Estimated by a model fitted to DFT

Task: estimate the estimated r2SCAN+rVV10 result for tetragonal MnAl(001)/high-temperature hexagonal BaAl2O4(0001) (remark: this method failed a lab check: work of separation).
Answer: work of separation 1.57 J/m²

Q: What does estimated r2SCAN+rVV10 give for P63/mmc Mo2GaC(10-10) on F-43m ScNiSb(110) (remark: this method failed a lab check: work of separation)?
A: The work of separation is 1.74 J/m².

Q: What does estimated r2SCAN+rVV10 give for cubic antiperovskite Na3OCl(110)/trigonal SrMg2N2(0001)?
A: The work of separation is 0.72 J/m².

Q: What does estimated r2SCAN+rVV10 give for R-3m PdCoO2(0001) on P63/mmc Sc2O2S(0001) (remark: this method failed a lab check: work of separation)?
A: The work of separation is 1.95 J/m².

Q: What does estimated r2SCAN+rVV10 give for hexagonal Mg(10-10)/hexagonal Ru(10-11)?
A: The work of separation is 3.17 J/m².

Q: What does estimated r2SCAN+rVV10 give for P21/c Ba3As14(010) on P21/c HfO2(10-1)?
A: The work of separation is 0.82 J/m².

Task: estimate the estimated r2SCAN+rVV10 result for tetragonal Cu2WS4(001)/tetragonal Cu2ZnGeS4(001).
Answer: work of separation 0.65 J/m²

Task: estimate the estimated r2SCAN+rVV10 result for P-3m1 Co2AlSi2(01-11) on P4mm PbTiO3(100) (remark: this method failed a lab check: work of separation).
Answer: work of separation 1.55 J/m²

Task: estimate the estimated r2SCAN+rVV10 result for CsCl-type ErMg(110)/cubic TiNiSn(110) (remark: this method failed a lab check: work of separation).
Answer: work of separation 2.91 J/m²

Task: estimate the estimated r2SCAN+rVV10 result for Pm-3n Nb3Au(100) on P63/mmc PdTe(0001).
Answer: work of separation 3.52 J/m²

Task: estimate the estimated r2SCAN+rVV10 result for orthorhombic Fe3Al2Si4(010)/cubic perovskite RbGeI3(110) (remark: this method failed a lab check: work of separation).
Answer: work of separation 1.17 J/m²

Q: What does estimated r2SCAN+rVV10 give for tetragonal TaP(101)/cubic SrSe(100) (remark: this method failed a lab check: work of separation)?
A: The work of separation is 0.79 J/m².

Q: What does estimated r2SCAN+rVV10 give for face-centered cubic Pt(100)/cubic LaPt2(111)?
A: The work of separation is 4.43 J/m².

Task: estimate the estimated r2SCAN+rVV10 result for orthorhombic PtGe(101)/tetragonal CoGa3(111).
Answer: work of separation 2.26 J/m²

Q: What does estimated r2SCAN+rVV10 give for cubic KMgF3(100)/α-Li2O(111)?
A: The work of separation is 0.87 J/m².

Q: What does estimated r2SCAN+rVV10 give for cubic Nb3Pt(110)/rhombohedral ZnPtF6(01-12) (remark: this method failed a lab check: work of separation)?
A: The work of separation is 4.6 J/m².

Q: What does estimated r2SCAN+rVV10 give for A15 Nb3Te(111)/M'-type GdTaO4(001) (remark: this method failed a lab check: work of separation)?
A: The work of separation is 1.88 J/m².

Task: estimate the estimated r2SCAN+rVV10 result for Fm-3m GeTe(110) on P63mc InN(11-20).
Answer: work of separation 1.06 J/m²

Task: estimate the estimated r2SCAN+rVV10 result for Cu(111) on a Zr-ended SrZrO3(010) substrate (remark: this method failed a lab check: a work of adhesion's change between two substrates).
Answer: work of separation 1.15 J/m²

Task: estimate the estimated r2SCAN+rVV10 result for α-Ga(111)/P-AuBr(001) (remark: this method failed a lab check: work of separation).
Answer: work of separation 0.39 J/m²

Task: estimate the estimated r2SCAN+rVV10 result for body-centered cubic Li(110)/tetragonal BaCu2O2(100) (remark: this method failed a lab check: work of separation).
Answer: work of separation 1.4 J/m²

Task: estimate the estimated r2SCAN+rVV10 result for Cu3Au(111) on TiSi(210) (FeB structure) (remark: this method has passed no lab check, and failed one on pairs that react).
Answer: work of separation 2.83 J/m²

Task: estimate the estimated r2SCAN+rVV10 result for face-centered cubic Ag(111)/CrVO4-type InVO4(001) (remark: this method failed a lab check: work of separation).
Answer: work of separation 1.45 J/m²

Q: What does estimated r2SCAN+rVV10 give for monoclinic HfZrO4(102) [ferroelectric hafnia (210)]/HfO2(011) (Pbca)?
A: The work of separation is 3.53 J/m².